Surrogate-model predictions for materials that may not exist:

crystal	space group	functional	interband ε2 at 2 eV
TiPd₃Al₉	No. 12	ML-r2SCAN meta-GGA	27.6
Zr₄MnAl₃	No. 123	ML-r2SCAN meta-GGA	22.5
Sr3Y5Cu4Si6	Cm	ML-r2SCAN meta-GGA	16.2
Ni2RhK3	P4/mmm	ML-r2SCAN meta-GGA	9.2